Learned estimates of DFT results.

Q: What does ML-r2SCAN give for Ba2PrMgSb4Ru3 (P-4m2, #115)?
A: The reflectance at a wavelength of 650 nm is 43 %.

Task: estimate the ML-r2SCAN result for CaZn12Tc2Pd3 (Fm-3m, #225).
Answer: reflectance at a wavelength of 650 nm 56 %

Q: What does ML-r2SCAN give for La3Pt2 (P-3m1)?
A: The reflectance at a wavelength of 650 nm is 62 %.

Task: estimate the ML-r2SCAN result for RhNiZnAl (P4mm, #99).
Answer: reflectance at a wavelength of 650 nm 56 %

Task: estimate the ML-r²SCAN+rVV10 result for La3Hf2Zr2Sb8 (P-42_1m, #113).
Answer: reflectance at a wavelength of 650 nm 45 %

Q: What does ML-r2SCAN give for Y5CuAl4 (P4/mmm, #123)?
A: The reflectance at a wavelength of 650 nm is 59 %.

Task: estimate the ML-r²SCAN+rVV10 result for Zr4YTe5 (C2/m, #12).
Answer: reflectance at a wavelength of 650 nm 45 %

Task: estimate the ML-r2SCAN result for ordered PtSb0.5As0.5 (P3m1, #156).
Answer: reflectance at a wavelength of 650 nm 60 %

Q: What does ML-r2SCAN give for Y5Au3 (P63/mcm)?
A: The reflectance at a wavelength of 650 nm is 60 %.

Task: estimate the ML-r2SCAN result for ordered HfNi2Sn0.5Ge1.5 (P-4m2, #115).
Answer: reflectance at a wavelength of 650 nm 51 %

Q: What does ML-r2SCAN give for La2AuGa3Ge4 (P-4m2, #115)?
A: The reflectance at a wavelength of 650 nm is 64 %.

Q: What does ML-r2SCAN give for La2Rh12Si7 (P-6)?
A: The reflectance at a wavelength of 650 nm is 57 %.